K3Be2SbO6 (R3m); ML-DFT (r2SCAN); SOC-corrected cohesive energy: 4.60 eV/atom
Ni3Y (Fm-3m, #225); ML-DFT (r2SCAN); SOC-corrected cohesive energy: 4.69 eV/atom
CrNi14Zn (P4/mmm, #123); ML-DFT (r2SCAN); SOC-corrected cohesive energy: 4.31 eV/atom
BaPd2S3 (P41212); ML-DFT (r2SCAN); SOC-corrected cohesive energy: 4.31 eV/atom